Crystal & Space group & System & Method & Result \\
\hline
triclinic Sr3MgGa8Pb5S21 & #2 & temperature: 300 & ML-r²SCAN & κL (avg., isotopically pure, 300 K, r2SCAN-BTE) 0.57 W/m·K \\
hexagonal Ca3GeO5 & #186 & temp. 300 K & ML-r²SCAN & isotopically pure lattice thermal conductivity 4.1 W/m·K \\
tetragonal MnCrGeO6 & #102 & temp. 300 K & ML-r²SCAN+U & isotopically pure lattice thermal conductivity 25.2 W/m·K \\
ZnGe2O5 & P-1 & at 300 K & ML-r²SCAN & isotopically pure lattice thermal conductivity 5.7 W/m·K \\
monoclinic BeOH·H2O & #12 & temp. 300 K & ML-r²SCAN+rVV10 & isotopically pure lattice thermal conductivity 14.5 W/m·K \\
rhombohedral Ca2ZnMoO6 & #146 & temp. 300 K & ML-r²SCAN & isotopically pure lattice thermal conductivity 2.57 W/m·K \\
tetragonal LiCuAl2S4 & #115 & temperature: 300 & ML-r²SCAN+rVV10 & κL (avg., isotopically pure, 300 K, r2SCAN-BTE) 11.7 W/m·K \\
tetragonal La2Zn2GeAs2O4 & #141 & temperature: 300 & ML-r²SCAN & κL (avg., isotopically pure, 300 K, r2SCAN-BTE) 3.8 W/m·K \\